Task: estimate the ML-r²SCAN result for Tb2TeSe4 (space group R-3m).
Answer: electronic part of the relative permittivity at the r²SCAN level 9.3

Task: estimate the ML-r²SCAN result for Fr2CuReOsCl10 (space group P63mc).
Answer: electronic contribution to the dielectric constant 4.19

Q: What does ML-r²SCAN give for Rb2Mo2O7 (space group P21/c)?
A: The electronic contribution to the dielectric constant is 3.31.

Q: What does ML-r2SCAN+U and HSE06 give for double perovskite CaMnTi2O6 (space group P42mc)?
A: The electronic contribution to the dielectric constant is 5.29.

Task: estimate the ML-HSE result for SbRu2Xe5Cl22 (space group Fmmm).
Answer: electronic contribution to the dielectric constant 3.83

Q: What does ML-r²SCAN give for Ca2AlTaO6 (space group Fm-3m)?
A: The electronic part of the relative permittivity at the r²SCAN level is 3.99.

Q: What does ML-r²SCAN give for Sr2NH (space group P21/c)?
A: The electronic part of the relative permittivity at the r²SCAN level is 4.99.

Task: estimate the ML-r2SCAN+U and HSE06 result for Na2Co(SeO4)2·2H2O (space group P-1).
Answer: electronic contribution to the dielectric constant 2.66

Task: estimate the ML-r2SCAN and r2SCAN+rVV10 result for Na2ZnSi2S6 (space group Cc).
Answer: electronic contribution to the dielectric constant 4.11

Task: estimate the ML-r²SCAN result for Ca2ZnAsN (space group P21/m).
Answer: electronic part of the relative permittivity at the r²SCAN level 7.77

Q: What does ML-r²SCAN give for C10H14Cu2N4O8 (space group P-1)?
A: The electronic contribution to the dielectric constant is 2.99.

Task: estimate the ML-r²SCAN result for Sn3CO4 (space group R-3m).
Answer: electronic part of the relative permittivity at the r²SCAN level 5.83

Q: What does ML-HSE give for CaLaGa3OS6 (space group Cmm2)?
A: The electronic contribution to the dielectric constant is 4.90.

Q: What does ML-HSE give for Na7La8Zr16AgO48 (space group Cc)?
A: The electronic contribution to the dielectric constant is 3.94.

Task: estimate the ML-HSE result for Fe4OF6 (space group P42/nmc).
Answer: electronic contribution to the dielectric constant 2.68

Task: estimate the ML-r²SCAN result for SrNdYAl4O10 (space group C222).
Answer: electronic contribution to the dielectric constant 3.49

Q: What does ML-HSE06, on the structure from r2SCAN+U give for Y8P8N21O7 (space group P1)?
A: The electronic contribution to the dielectric constant is 4.57.

Q: What does ML-HSE give for CsBSe2 (space group I4/mmm)?
A: The electronic contribution to the dielectric constant is 3.70.

Task: estimate the ML-r²SCAN result for CdInPSe (space group R3m).
Answer: electronic contribution to the dielectric constant 8.3

Task: estimate the ML-HSE result for Cu(C4H4N2)(SCN) (space group P21).
Answer: electronic contribution to the dielectric constant 3.43

Task: estimate the ML-r²SCAN result for KSnCl2F (space group P21/m).
Answer: electronic contribution to the dielectric constant 3.12

Q: What does ML-r²SCAN give for La2O2S (space group P63/mmc)?
A: The electronic contribution to the dielectric constant is 4.84.

Task: estimate the ML-r²SCAN result for K2O2 (space group P63/mmc).
Answer: electronic contribution to the dielectric constant 2.46

Task: estimate the ML-r2SCAN+U and HSE06 result for Sc2Hf2O7 (space group C2/m).
Answer: electronic contribution to the dielectric constant 3.44

Q: What does ML-HSE give for NaSrP3O6N3H3 (space group C2/m)?
A: The electronic contribution to the dielectric constant is 2.60.

Task: estimate the ML-HSE06, on the structure from r2SCANh result for Rb2TlBO3 (space group P213).
Answer: HSE06 electronic dielectric constant 2.97

Q: What does ML-r²SCAN give for Cr4SiSe8 (space group F-43m)?
A: The electronic contribution to the dielectric constant is 10.9.

Task: estimate the ML-r2SCAN0 result for PbAl2O4 (space group P21).
Answer: electronic contribution to the dielectric constant 3.24

Task: estimate the ML-r²SCAN result for BaAl2SiO6 (space group R32).
Answer: electronic contribution to the dielectric constant 2.84

Q: What does ML-r2SCAN and r2SCAN+rVV10 give for Ba2RaIn4Fe2O12 (space group P4122)?
A: The electronic contribution to the dielectric constant is 4.61.

Task: estimate the ML-HSE result for CaMnOSe (space group Pca21).
Answer: electronic contribution to the dielectric constant 4.57

Q: What does ML-HSE give for SrCa2(AsO4)2 (space group R-3)?
A: The electronic contribution to the dielectric constant is 3.09.